Predictions of a model fitted to DFT for materials that may not exist (not first-principles results)

two-layer SbNi2Te2 slab | ML-r2SCAN+rVV10 (remark: this method failed a lab check) | separation work: 0.421 J/m2
two-layer NbOsTe4 slab | ML-r2SCAN+rVV10 (remark: this method failed a lab check) | separation work: 0.374 J/m2
two-layer NbCoSe4 slab | ML-r2SCAN+rVV10 (remark: this method failed a lab check) | separation work: 0.357 J/m2
bilayer MnSb2Se4 | ML-r2SCAN+rVV10 (remark: this method failed a lab check) | separation work: 0.307 J/m2
two-layer CrSe slab | ML-r2SCAN+rVV10 (remark: this method failed a lab check) | separation work: 0.410 J/m2
bilayer HfOS | ML-r2SCAN+rVV10 (remark: this method failed a lab check) | separation work: 0.374 J/m2
bilayer VOBr2 | ML-r2SCAN+rVV10 (remark: this method failed a lab check) | separation work: 0.235 J/m2
two-layer ThSe3 slab | ML-r2SCAN+rVV10 (remark: this method failed a lab check) | separation work: 0.277 J/m2
bilayer MnNi2Se3 | ML-r2SCAN+rVV10 (remark: this method failed a lab check) | separation work: 0.399 J/m2
two-layer MgGa2Te4 slab | ML-r2SCAN+rVV10 (remark: this method failed a lab check) | separation work: 0.243 J/m2
bilayer Ga2Si2O5(OH)4 | ML-r2SCAN+rVV10 (remark: this method failed a lab check) | separation work: 0.371 J/m2
two-layer ZrTe5 slab | ML-r2SCAN+rVV10 (remark: this method failed a lab check) | separation work: 0.270 J/m2
2L-BiCl3 (SG 12) | ML-r2SCAN+rVV10 (remark: this method failed a lab check) | separation work: 0.192 J/m2
two-layer TaPd2Se3 slab | ML-r2SCAN+rVV10 (remark: this method failed a lab check) | separation work: 0.368 J/m2
bilayer SbAsO3 | ML-r2SCAN+rVV10 (remark: this method failed a lab check) | separation work: 0.358 J/m2
two-layer SeO2 slab | ML-r2SCAN+rVV10 (remark: this method failed a lab check) | separation work: 0.340 J/m2
two-layer RbI slab | ML-r2SCAN+rVV10 (remark: this method failed a lab check) | separation work: 0.213 J/m2
two-layer SnBi2Te4 slab | ML-r2SCAN+rVV10 (remark: this method failed a lab check) | separation work: 0.310 J/m2
two-layer AgC2N2H2Te2Cl slab | ML-r2SCAN+rVV10 (remark: this method failed a lab check) | separation work: 0.336 J/m2
two-layer SrS slab | ML-r2SCAN+rVV10 (remark: this method failed a lab check) | separation work: 0.315 J/m2
two-layer CoSb2Se4Cl slab | ML-r2SCAN+rVV10 (remark: this method failed a lab check) | separation work: 0.339 J/m2
two-layer NiC2N2Te2 slab | ML-r2SCAN+rVV10 (remark: this method failed a lab check) | separation work: 0.256 J/m2
two-layer HgNiAsBr slab | ML-r2SCAN+rVV10 (remark: this method failed a lab check) | separation work: 0.360 J/m2
two-layer LuSbSe3 slab | ML-r2SCAN+rVV10 (remark: this method failed a lab check) | separation work: 0.286 J/m2
two-layer AlTe2 slab | ML-r2SCAN+rVV10 (remark: this method failed a lab check) | separation work: 0.284 J/m2
two-layer LaAgP2Te6 slab | ML-r2SCAN+rVV10 (remark: this method failed a lab check) | separation work: 0.290 J/m2
two-layer PdS3 slab | ML-r2SCAN+rVV10 (remark: this method failed a lab check) | separation work: 0.373 J/m2
two-layer HfTe3 slab | ML-r2SCAN+rVV10 (remark: this method failed a lab check) | separation work: 0.381 J/m2
two-layer TiNbS4 slab | ML-r2SCAN+rVV10 (remark: this method failed a lab check) | separation work: 0.349 J/m2
bilayer AlSb2S4Cl | ML-r2SCAN+rVV10 (remark: this method failed a lab check) | separation work: 0.348 J/m2
two-layer MgBiBr3 slab | ML-r2SCAN+rVV10 (remark: this method failed a lab check) | separation work: 0.190 J/m2
two-layer CaCl2(H2O)2 slab | ML-r2SCAN+rVV10 (remark: this method failed a lab check) | separation work: 0.410 J/m2